# Machine-learning estimates for materials that may not exist

## NbMo2N2(20-23) in #194
ML-DFT (r2SCAN) results
E_surf: 2.72 J/m^2

## LaMg2Zn3(10-10) in #191
ML-DFT (r2SCAN) results
E_surf: 1.01 J/m^2

## NbTc(100) in #221
ML-DFT (r2SCAN) results
E_surf: 3.22 J/m^2

## magnesium gallium selenide(121) in #74
ML-DFT (r2SCAN) results
E_surf: 0.36 J/m^2

## SrAgVO4(10-1) in #4
ML-DFT (r2SCAN) results
E_surf: 0.54 J/m^2

## ScAg4Co8Ga3 in Pm-3m, (100) surface
ML-DFT (r2SCAN) results
E_surf: 1.39 J/m^2

## ZrTi(210) in #62
ML-DFT (r2SCAN) results
E_surf: 1.82 J/m^2

## CuCo5S8(110) in #216
ML-DFT (r2SCAN) results
E_surf: 0.99 J/m^2

## GaZr2TaO8(103) in #121
ML-DFT-PBEsol results
E_surf: 1.35 J/m^2

## La2Ge3BN6Cl3(100) in #29
ML-r²SCAN+rVV10 results
E_surf: 0.89 J/m^2

## RbAlSi3O8 in P-1, (1-11) surface
ML-DFT (r2SCAN) results
E_surf: 1.20 J/m^2

## Th2Rh2Ga(101) in #71
ML-DFT (r2SCAN) results
E_surf: 1.32 J/m^2

## As2GaBi5 in Cm, (31-2) surface
ML-DFT-PBEsol results
E_surf: 0.33 J/m^2

## CaAg2S2(10-10) in #164
ML-DFT (r2SCAN) results
E_surf: 0.59 J/m^2

## Sc3Mg2Rh in Cmmm, (113) surface
ML-DFT (r2SCAN) results
E_surf: 1.19 J/m^2

## Ti2BeB3(110) in #74
ML-DFT (r2SCAN) results
E_surf: 3.12 J/m^2